Surrogate-model predictions

According to ML-estimated HSE06, a nearest-neighbor pair of interstitial H and substitutional Mo on the Hf sublattice in monoclinic HfO2 (P21/c) has a binding energy when E_F lies at the conduction band's bottom of -0.31 eV.